| Formula | Theory | Grain boundary segregation free energy [eV] |
|---|---|---|
| tin in hexagonal close-packed cobalt at 650 K | ML-DFT (r2SCAN) | -0.56 |
| Mg dissolved in Cu at 650 K | ML-DFT (r2SCAN) | -0.46 |
| Li dissolved in Mo at 500 K | ML-DFT (r2SCAN) | -0.59 |
| Sr dissolved in Ir at 550 K | ML-DFT (r2SCAN) | -2.29 |